{"formula": "a-SiO₂/(Dy,Ge)Ox/a-HfO₂ (Dy:Ge = 75:25 in the interlayer)", "xc": "ML-r2SCAN", "remark": "a learned potential made the glass; this method failed a lab check; the HfO2 is largely crystalline", "gate threshold voltage shift [V]": -0.312}